## amorphous Ti0.5Zr0.5O1.45N0.36 on 4H-SiC
ML-r2SCAN with hybrid band edges results
remark: a learned potential made the glass; this method failed a lab check
conduction band offset (barrier for electrons): -0.64 eV

## KLiZrS3 [I-42m]
ML-r2SCAN and r2SCAN+rVV10 results
high-frequency dielectric constant: 5.45